Estimates, from a fitted model

# ML-estimated band gap [eV]
Nd2HfS3Se2 | 1.2
Rb2La2Sb2S9 | 2.3
CsSbSe2O8 | 4.0
BiOBr0.41I0.59 | 1.8
H8ScC2O2N4Cl | 4.8
LuScFe1.6Al0.4O6 | 2.1
Hg0.75Be0.25Se | 0.74
CuGeSe2 [R-3m] | 1.2
Ba3FeO4Br | 2.5
Ag2CdS4Sn | 1.8
AlInSb2 | 1.1
BaZnSnSe4 | 2.3
Zn0.96Fe0.04Se | 2.6
HfIn2S5 | 1.6
Zn0.5Mg0.5MnSeO6 [P-31c] | 2.4
Y4Fe(SbS5)2 | 1.0
RbScI3 | 1.4
EuGa2O4 | 2.7
Cd0.98Zn0.02Te | 1.5
Lu0.07Ho0.93VO4 | 3.8
Cu3NaV2O6 | 1.9
K3Mg2SeO6 | 4.5
LiMo0.2O8PrW1.8 [P-1] | 3.8
SrTe2 | 1.2
Cu2CdGeS0.22Se3.78 | 1.3
CZnN | 4.2
Cu2Zn0.14Cd0.86SnS4 [I-4] | 1.4
Sb2SeI2O11 | 3.6
MnGeAs2 | 0.9
ErIn3O6 | 3.3
K2TaCuS4 | 2.9
Zn5B3O9F | 3.7